Li$_{10}$MgGaAu$_{6}$ (Cm)
functional: ML-r2SCAN, quasi-harmonic to first order
mean linear thermal expansion at 300 K by r2SCAN: 24.7 10⁻⁶/K

Ca₂AsBr (R3̄m, rhombohedral)
functional: ML-HSE06 hybrid DFT
predicted band gap: 2.18 eV

TiV5Mo3Pd2 (I4/mmm)
functional: ML-r2SCAN, quasi-harmonic to first order
mean linear thermal expansion at 300 K by r2SCAN: 7.5 10⁻⁶/K

In (P6/mmm), dilute Au solute
functional: ML-r2SCAN meta-GGA
heat of solution from its element: -0.01 eV

BaSiO$_{3}$ (P2$_{1}$/m), (100) facet
functional: ML-r2SCAN+U+rVV10
ionization energy: 5.68 eV

film of perovskite Ti$_{3}$AlC (100) on cubic PbTe (100)
functional: ML-r2SCAN+rVV10
remark: this method failed a lab check
work of separation: 1.60 J/m²

interface of SrHfO$_{3}$ with BaHf$_{x}$Sn$_{1-x}$O$_{3}$ (x = 0.5) (substrate: NaTa$_{0.25}$Sb$_{0.75}$O$_{3}$(001))
functional: an ML model of a dielectric-dependent hybrid + spin-orbit coupling
remark: this method failed a lab check
hole barrier from the first layer into the second: 0.16 eV

La$_{2}$Au$_{2}$Al (Immm), (114) facet
functional: ML-r2SCAN meta-GGA
work function: 3.15 eV

monolayer WSe2 on Ni(111)
functional: ML-r2SCAN+rVV10
unrelaxed work of separation: 1.07 J/m²

amorphous Nb82Zr18 oxynitride with 8% N
functional: ML-r2SCAN meta-GGA
remark: a learned potential made the glass
static dielectric constant: 25.4

In3AsSe3 (R3m), (31-42) surface
functional: ML-r2SCAN+rVV10
surface energy: 0.58 J/m²

CsKO (I4/mmm), K self-interstitial
functional: ML-HSE06 hybrid DFT
remark: further charges may be stable
transition level above valence band (0/-1): 2.87 eV